Estimated by a model fitted to DFT

When Bi$_2$Ir$_2$O$_7$(100) [Fd$\bar{3}$m] with a ThN(100) [Fm$\bar{3}$m] overlayer is calculated with ML-estimated r2SCAN+rVV10, the work of separation is 4.29 J/m².

We ran ML-estimated r2SCAN+rVV10 on Pm-3m TmIn3(111) on I4/mcm Ni2B(110) and found that its work of separation is 3.31 J/m².

We ran ML-estimated r2SCAN+rVV10 on LaSe(100) [Fm$\bar{3}$m] with a V$_3$B$_4$(001) [Immm] overlayer and found that its work of separation is 2.08 J/m².

When the LaInO$_3$(001) (orthorhombic perovskite structure)/Ta(110) interface is calculated with ML-estimated r2SCAN+rVV10 (remark: this method failed a lab check: a work of adhesion's change between two substrates), the work of separation is 3.73 J/m².

When IrAs$_3$(110) [Im$\bar{3}$] with a Pt(111) [Fm$\bar{3}$m] overlayer is calculated with ML-estimated r2SCAN+rVV10 (remark: this method failed a lab check: work of separation), the work of separation is 2.87 J/m².

When Dy$_2$O$_2$Te(101) [I4/mmm] with a Rh(110) [Fm$\bar{3}$m] overlayer is calculated with ML-estimated r2SCAN+rVV10 (remark: this method failed a lab check: work of separation), the work of separation is 1.9 J/m².

We ran ML-estimated r2SCAN+rVV10 on Fm-3m Pt(110) on P63/mmc RhTe(10-11) and found that its work of separation is 2.98 J/m².

We ran ML-estimated r2SCAN+rVV10 on AgScSe$_2$(0001) [P$\bar{3}$m1] with a Nb$_4$O$_5$(100) [P4$_2$/nmc] overlayer (remark: this method failed a lab check: work of separation) and found that its work of separation is 1.98 J/m².

When CuS(0001) [P6$_3$/mmc] with a Co$_2$MnSi(111) [Fm$\bar{3}$m] overlayer is calculated with ML-estimated r2SCAN+rVV10, the work of separation is 3.58 J/m².

We ran ML-estimated r2SCAN+rVV10 on Tc(10$\bar{1}$1) [P6$_3$/mmc] with a ThN(100) [Fm$\bar{3}$m] overlayer and found that its work of separation is 3.33 J/m².

We ran ML-estimated r2SCAN+rVV10 on Pm-3m YMg(110) on R-3m B13C2(01-15) and found that its work of separation is 3.69 J/m².

When BaCO$_3$(001) [Pnma] with a ScRh$_3$(110) [Pm$\bar{3}$m] overlayer is calculated with ML-estimated r2SCAN+rVV10 (remark: this method failed a lab check: work of separation), the work of separation is 1.26 J/m².

We ran ML-estimated r2SCAN+rVV10 on PrSF(001) [P4/nmm] with a Cr(110) [Im$\bar{3}$m] overlayer (remark: this method failed a lab check: work of separation) and found that its work of separation is 1.84 J/m².

When PtSb(10$\bar{1}$0) [P6$_3$/mmc] with an YSi(111) [Cmcm] overlayer is calculated with ML-estimated r2SCAN+rVV10, the work of separation is 1.54 J/m².

We ran ML-estimated r2SCAN+rVV10 on SrZn$_2$As$_2$(10$\bar{1}$1) [P$\bar{3}$m1] with a CaCl$_2$(100) [Pnnm] overlayer and found that its work of separation is 0.33 J/m².

When KZnF$_3$(100) [Pm$\bar{3}$m] with a BiSe$_2$(100) [C2/m] overlayer is calculated with ML-estimated r2SCAN+rVV10, the work of separation is 0.56 J/m².

We ran ML-estimated r2SCAN+rVV10 on NbPd$_3$(101) [I4/mmm] with a CoSi$_2$(110) [Fm$\bar{3}$m] overlayer and found that its work of separation is 3.84 J/m².

When Pm-3m TmIn3(100) on Pmmn Ag3Sn(100) is calculated with ML-estimated r2SCAN+rVV10, the work of separation is 1.68 J/m².

When MgBe$_2$N$_2$(10$\bar{1}$1) [P$\bar{3}$m1] with a Ta$_3$B$_2$(111) [P4/mbm] overlayer is calculated with ML-estimated r2SCAN+rVV10 (remark: this method failed a lab check: work of separation), the work of separation is 2.09 J/m².

We ran ML-estimated r2SCAN+rVV10 on MgPd(111) [Pm$\bar{3}$m] with a HoMg(100) [Pm$\bar{3}$m] overlayer and found that its work of separation is 3.01 J/m².

We ran ML-estimated r2SCAN+rVV10 on Fm-3m ZrO2(111) on Cmcm TlI(010) and found that its work of separation is 0.29 J/m².

When RuSi(110) [P2$_1$3] with a LaTe(100) [Fm$\bar{3}$m] overlayer is calculated with ML-estimated r2SCAN+rVV10 (remark: this method failed a lab check: work of separation), the work of separation is 2.11 J/m².

When Ba$_2$PdF$_6$(100) [Cmce] with a TaN(11$\bar{2}$0) [P$\bar{6}$2m] overlayer is calculated with ML-estimated r2SCAN+rVV10 (remark: this method failed a lab check: work of separation), the work of separation is 1.05 J/m².

When Pm-3m RuAl(100) on P4/mmm CuAu(101) is calculated with ML-estimated r2SCAN+rVV10, the work of separation is 3.52 J/m².

When BaSnO$_3$(110) [Pm$\bar{3}$m] with a PtSn$_2$(110) [Fm$\bar{3}$m] overlayer is calculated with ML-estimated r2SCAN+rVV10 (remark: this method failed a lab check: work of separation), the work of separation is 1.14 J/m².

We ran ML-estimated r2SCAN+rVV10 on Pa-3 PdAs2(110) on P6/mmm ScB2(10-11) and found that its work of separation is 2.29 J/m².

When Co(110) [Fm$\bar{3}$m] with a WB(001) [I4$_1$/amd] overlayer is calculated with ML-estimated r2SCAN+rVV10, the work of separation is 4.45 J/m².

When Cmcm Fe3Al2Si4(001) on I-4 Zr3Te(101) is calculated with ML-estimated r2SCAN+rVV10, the work of separation is 3.47 J/m².

We ran ML-estimated r2SCAN+rVV10 on AlB$_2$(0001) [P6/mmm] with a NbIr$_3$(110) [Pm$\bar{3}$m] overlayer and found that its work of separation is 5.69 J/m².

When TiC(100) [Fm$\bar{3}$m] with a BaNb$_7$O$_9$(001) [P4/mmm] overlayer is calculated with ML-estimated r2SCAN+rVV10, the work of separation is 2.62 J/m².

We ran ML-estimated r2SCAN+rVV10 on InSiTe$_3$(0001) [P$\bar{3}$1m] with a Ru(0001) [P6$_3$/mmc] overlayer (remark: this method failed a lab check: work of separation) and found that its work of separation is 1.83 J/m².

When Rh$_2$P(110) [Fm$\bar{3}$m] with a TaRu(101) [P4/mmm] overlayer is calculated with ML-estimated r2SCAN+rVV10, the work of separation is 4.32 J/m².